Values estimated by a neural network (not first-principles results).

| crystal | symmetry | method | distance to the next valence band of its spin [eV] |
|---|---|---|---|
| Cs2CaVF6 | P2_12_12_1, No. 19 | ML-r²SCAN+U | 0.000 |